Estimated by a model fitted to DFT

1. P4/mmm TiAlN2(001) [rock salt (100)] on I4/mmm TiAl3(001): ML-r2SCAN+rVV10 work of separation W_sep 2.77 J m-2
2. I4/mmm Pt2Si(101) on Pm-3m ErMg(111): ML-r2SCAN+rVV10 work of separation W_sep 3.58 J m-2